- InGaAs2(001)/RhIn interface: ML-r2SCAN interface energy 0.83 J/m²
- CdCsErTe3 (space group #63): ML-r²SCAN+rVV10 (remark: without LO-TO splitting) highest zone-center phonon 167 cm-1
- Cd4Co2MgS3Te5 (space group #82): ML-r²SCAN+rVV10 shear modulus 14.3 GPa
- lithium aluminum hexafluoride (space group #146): ML-r2SCAN static dielectric constant 6.9
- Mg2Nb3Pt3 (space group #193): ML-r2SCAN predicted band gap 0.00 eV
- amorphous Ga0.89Si0.11O1.555: ML-r2SCAN (remark: a learned potential made the glass) static dielectric constant 10.2
- silicon(001)/ZrNi3 interface: ML-r²SCAN with HSE06 band edges (remark: this method failed a lab check) electron barrier 0.40 eV
- B4WY (space group #55), B vacancy (V_B) diffusion, path: the easiest: ML-HSE06 on a learned potential's paths migration barrier 1.98 eV
- CsK3S16Ta4V4 (space group #8): ML-r2SCAN electron effective mass 3.9 m_e
- HfGeF8 (space group Pmma), at 300 K: ML-r2SCAN isotopically pure lattice thermal conductivity 2.79 W/(m K)
- Ba0.5Sr0.5HfO3/BiGa0.25Sc0.75O3 interface grown on SrZr0.25Sn0.75O3(001): an ML model of a dielectric-dependent hybrid + SOC (remark: this method failed a lab check) electron barrier from the first layer into the second -1.29 eV
- β-Ga2O3/β-(Al0.625Ga0.375)2O3 interface grown on β-Ga2O3(−201): an ML model of a dielectric-dependent hybrid + SOC (remark: this method failed a lab check) hole barrier from the first layer into the second 0.27 eV
- BeMgSSe (space group #160), temperature: 300: ML-r²SCAN+rVV10 mean lattice thermal conductivity with one isotope of each element at 300 K by the Boltzmann equation in r2SCAN 34 W/(m K)
- Tl5NiCl8 (space group Cmc21): ML-r²SCAN+U+rVV10 hole mass 2.17 m_e
- a-Ta2Se5 on InGaP2: ML-r²SCAN with hybrid band edges (remark: a learned potential made the glass; this method failed a lab check) electron barrier 0.94 eV
- Cs4Gd2S4Se3 (space group #3): ML-r2SCAN bulk modulus 25.2 GPa